| Compound | Space group | Functional | Remark | Result |
|---|---|---|---|---|
| AcTmO3 | R3c, #161 | ML-DFT-r2SCAN | - | electronic permittivity by r2SCAN 4.19 |
| PaNaCsCl6 | P-31c, #163 | ML-r²SCAN+rVV10 | - | electron effective mass 39 m_e |
| Sn2AgRb3S6 | Cm, #8 | ML-DFT-r2SCAN | - | electronic permittivity by r2SCAN 4.14 |
| Hf3Rh5 on H-terminated diamond(001) | - | ML-r²SCAN with HSE06 band edges | this method failed a lab check | electron barrier 4.48 eV |
| AlGaCo | P2/m, #10 | ML-DFT-r2SCAN | - | shear modulus 78 GPa |
| SrBa3N2Br2 | Cm, #8 | ML-DFT-r2SCAN | - | shear modulus 18.7 GPa |
| monolayer PdS2 on Ir(110) | - | ML-r²SCAN+rVV10 | - | unrelaxed work of separation 2.65 J/m² |
| SrBiRbTe3 | Cmcm, #63 | ML-r²SCAN+rVV10 | - | electron effective mass 0.230 m_e |